| Compound | Space group | System | Method | Remark | Result |
|---|---|---|---|---|---|
| KO2 | Immm | - | ML-DFT (r2SCAN) | - | bulk elastic modulus 26.5 GPa |
| Ni8IrPt2 | P-1 | - | ML-DFT (r2SCAN) | - | E_f -0.03 eV per atom |
| MnO3Tc | C2/c | migration of the Tc vacancy, ion charge: 1, path: the easiest | ML-HSE06 on a learned potential's paths | - | migration energy ΔE_m 2.34 eV |
| Au (111) bonded to rutile-structured MgF2 (100) | - | - | ML-r2SCAN+rVV10 with HSE06 band edges | - | electron Schottky barrier 3.25 eV |
| BiNp6Se4 | Cmcm | - | ML-r2SCAN+rVV10 | - | shear modulus G 32.2 GPa |
| a-GeAsTe (atomic ratio Ge:As:Te = 42:19:39) | - | - | ML-r2SCAN with HSE06's shift | a learned potential made the glass; this method failed a lab check | predicted Tauc gap 0.41 eV |
| F6HgMn | R-3 | - | ML-r2SCAN+U | - | m_e* 1.88 m_e |
| Li2O6SnTe | R3 | - | ML-r2SCAN+rVV10 | - | hole effective mass 5.0 m_e |
| ordered AlCoSn0.5Ge0.5Mo | I4/m | - | ML-DFT (PBEsol) | - | bulk resistivity at room temperature 37.0 μΩ-cm |
| TaAs (001)/Ag2O (110) interface | - | - | ML-r2SCAN+rVV10 | this method failed a lab check | interface separation energy 5.23 J/m^2 |
| GaGe2Sc | Cmcm | - | ML-DFT (r2SCAN) | - | shear modulus G 41.1 GPa |
| beta-Mo2NdO8Rb | - | Zr incorporated on the Nd sublattice (ZrNd), in the growth that favours it most | ML-r2SCAN with HSE06 band edges | further charges may be stable | E_form (E_F at midgap) -0.28 eV |